Surrogate-model predictions

cubic diamond (C), Cl-Zn pair (Cl_C–Zn_C) by ML-predicted HSE06 hybrid DFT (remark: shallow levels aren't counted) → transition level above valence band (0/-1) 3.33 eV
beta-Ga2O3, K-Zn pair (K_Ga–Zn_Ga) by ML-estimated HSE06 hybrid DFT (remark: shallow levels aren't counted) → transition level above valence band (-2/-3) 2.26 eV
ceria (CeO2) [Fm-3m], Ga on Ce's site next to a vacancy of O by surrogate HSE06 hybrid DFT → binding energy (positive if they attract) (Ga_Ce(0) + v_O(+2) → Ga_Ce–v_O(+2)) 0.84 eV
baddeleyite (ZrO2), Ga-Ni pair (Ga_Zr–Ni_i) by ML-HSE06 hybrid DFT (remark: shallow levels aren't counted) → transition level below conduction band (0/-1) 1.8 eV